According to ML-r2SCAN, F6HfNaRb (space group P-31c) has an electronic dielectric constant of 1.9.
According to ML-r2SCAN, Ca4Ga7O16Rh (space group Pbam) has a shear modulus of 69 GPa.
At the ML-r2SCAN with HSE06 band edges level, a vacancy on the O sublattice in Li3NaO4Ti (space group I41/a) (at the defect's most favorable μ limit) (remark: further charges may be stable) shows an energy of defect formation with the Fermi level at the gap centre of 0.6 eV.
According to ML-r2SCAN+rVV10, AgK2S3Sb (space group P213) (temperature: 300) has an isotropic average of the lattice thermal conductivity tensor at 300 K without isotopic disorder (phonon Boltzmann equation, r2SCAN meta-GGA) of 0.4 W/m-K.